Neural-network predictions for possibly hypothetical materials (not simulated directly).

ML-r2SCAN+rVV10 run on monoclinic KB9H5C2Br5Cl4 (space group P21), (010) facet, from the bulk band edges finished: electron affinity = 2.26 eV
ML-HSE06 run on orthorhombic Li2BiSbO6 (space group Pnn2), (110) facet, from the bulk band edges finished: electron affinity = 5.96 eV